Rough figures, taken from calculations and perturbed at random.

As for substitutional Mg on the Al or Ga site at the Al0.5Ga0.5As/GaAs(001) heterointerface (0.78×10¹⁴/cm²), the impurity segregation energy (interface minus bulk Al0.5Ga0.5As) with approximate r2SCAN comes out at -0.09 eV.
In this work, the migration barrier in the (0 0 1) plane for Si-vacancy-assisted migration of Si-site N in 4H-silicon carbide (P6_3mc, no. 186, -2 charge state, unpaired electrons: 1) at the approximate HSE06 level is 6.69 eV.
The approximate r2SCAN value of the impurity segregation energy (interface minus bulk Si0.5Ge0.5) for Pb in place of Ge or Si at the interface of Si0.5Ge0.5 on Ge(001) (1.55×10¹⁴ per cm²) (remark: the alloy is an ordered stand-in) is about -0.12 eV.
For the complex binding energy (neutral defects, positive = bound) of a Cd–Li defect pair (Cd_Ga–Li_i) in wurtzite gallium(III) nitride (P6_3mc, no. 186), approximate HSE06 yields 2.97 eV.
The table lists the approximate PBE0 charge-state transition level (2+/+) referenced to the VBM for a Si–Zr defect pair (SiSc–ZrSc) in cubic scandium(III) oxide (Ia-3, no. 206) as 5.43 eV.
Evaluating the E(d = 4.54 Å) − E(nearest pair) for q = 0 (lowest found) for a Lu–Nb defect pair (LuHf–NbHf) in monoclinic hafnium dioxide with approximate r2SCAN gives 0.2 eV.
The approximate r2SCAN result for the strongest segregation energy of Sb-doped Ru at 500 K is -0.9 eV.
When an amorphous Ti0.50(Si,Ge)0.50 contact on Si0.5Ge0.5 (sample 14) with As next to 1 Ti, 3 Ge and 4 Si atoms at void site 1 of the film is treated with approximate r²SCAN (Ansatz, on VASP's structure), the change in electron Schottky barrier height is 0.0 eV.
Approximate r2SCAN charge-state transition level (0/-) referenced to the VBM for a C–H defect pair (C_Si–H_i) in zincblende SiGe (F-43m, no. 216, ordered alloy phase) (remark: C_Si–H_i(-1) can rearrange into a lower defect; C_Si–H_i can rearrange into a lower defect): about 0.63 eV.
Result for Al0.75In0.25Sb/Al0.375In0.625Sb on a (001) In0.6875Ga0.3125Sb substrate, approximate HSE06 + SOC level, valence band lineup (In0.25Al0.75Sb measured from In0.625Al0.375Sb): about -0.19 eV.
